Estimates, from a fitted model

Columns: ML-estimated elastic constant C11 [GPa]; ML-estimated melting temperature T_m [K]
Ir3Gd2Li24S21: 70 1300
BaKF3: 77 1300
Al0.8Co6.32Nb0.0528W0.8272: 276 1500
Bi0.8In1.2S3: 56 1100
Fm-3m CsRbCl2: 35.6 920
Co2CeB2C: 322 1900
tetragonal GaNaSe2 (I-42d, #122): 65 1000
Ru4LaS12: 192 1400
ClLiO3: 52 500
Br2KRb: 34.1 920
Ru4LaIn12: 153 1300
Mg0.1Cd0.9: 79 600
cubic EuAl4Sr (F-43m, #216): 101 1400
rubidium silver bismuth chloride: 43.1 760
Hg2Cs3I5Br2: 21.2 620
Ni4HoMg: 187 1500
Dy0.25Eu0.75: 23.5 1100
cubic Co2.43Fe0.47Ba0.1044Sr0.0156Al1.98Ge3O12 (Ia-3d, #230): 281 1700
Cs0.9Rb0.1NiCl3: 35.2 990
cubic PbZn0.22Ta0.78O3 (Pm-3m, #221): 197 1500
trigonal MnNi2F6 (P-31m, #162): 139 1300
Te0.25P0.75: 84 830
Mg0.2Nb0.8PbO3: 152 1400
Cs2KLaCl6: 37.0 1100